Estimated by a model fitted to DFT

ML-estimated HSE06 hybrid DFT gives Re on Al's site next to interstitial Ni in wurtzite AlN (P63mc) a complex binding energy for (Re_Al-Niᵢ)[+] from Re_Al[+] + Niᵢ[0] (positive means attraction) of 0.68 eV.
ML-estimated HSE06 hybrid DFT predicts that a nearest-neighbor S_Si–Ga_Si pair in 4H-carborundum (P6₃mc, No. 186) has a complex binding energy for neutral defects (positive means attraction) of 2.74 eV.
surrogate HSE06 hybrid DFT gives a nearest-neighbor Mg_Si–La_Si pair in zircon-type ZrSiO₄ a complex binding energy for (La_Si-Mg_Si)[3-] from La_Si[-] + Mg_Si[2-] (positive means attraction) of -0.5 eV.
ML-HSE06 hybrid DFT gives C on Al's site next to In on Al's site in α-Al2O3 (R-3c) a complex binding energy for (C_Al-In_Al)[2+] from C_Al[2+] + In_Al[0] (positive means attraction) of 0.46 eV.
estimated HSE06 hybrid DFT gives Cu on Ga's site next to O on N's site in wurtzite GaN (P63mc) a complex binding energy for neutral defects (positive means attraction) of 3.51 eV.
estimated HSE06 hybrid DFT predicts that B on Hf's site next to La on Hf's site in monoclinic HfO2 (P21/c) has a complex binding energy for (B_Hf-La_Hf)[+] from B_Hf[+] + La_Hf[0] (positive means attraction) of 1.91 eV.
ML-HSE06 hybrid DFT gives a nearest-neighbor Oᵢ–Liᵢ pair in α-quartz silicon(IV) oxide a complex binding energy for (Liᵢ-Oᵢ)[0] from Liᵢ[+] + Oᵢ[-] (positive means attraction) of 1.67 eV.
estimated HSE06 hybrid DFT gives a nearest-neighbor N_Si–Ge_Si pair in β-trisilicon tetranitride (P6₃/m, No. 176) a complex binding energy for Fermi energy at the conduction band edge (positive means attraction) of -1.52 eV.
ML-estimated HSE06 hybrid DFT gives Y on Ga's site next to interstitial F in zinc-blende GaAs (F-43m) a complex binding energy for (Y_Ga-Fᵢ)[+] from Y_Ga[0] + Fᵢ[+] (positive means attraction) of 0.38 eV.
estimated HSE06 hybrid DFT gives S on Te's site next to interstitial Cl in zinc-blende CdTe (F-43m) a complex binding energy for (S_Te-Clᵢ)[+] from S_Te[0] + Clᵢ[+] (positive means attraction) of 0.39 eV.
estimated HSE06 hybrid DFT predicts that a nearest-neighbor S_O–B_Ge pair in α-quartz germanium(IV) oxide (P3₁21, No. 152) has a complex binding energy for (B_Ge-S_O)[0] from B_Ge[0] + S_O[0] (positive means attraction) of 2.04 eV.
ML-predicted HSE06 hybrid DFT predicts that a nearest-neighbor Ca_Hf–Br_O pair in monoclinic hafnium zirconate (HfZrO₄) (Pc, No. 7) (an ordered alloy) has a complex binding energy for (Br_O-Ca_Hf)[-] from Br_O[+] + Ca_Hf[2-] (positive means attraction) of 0.72 eV.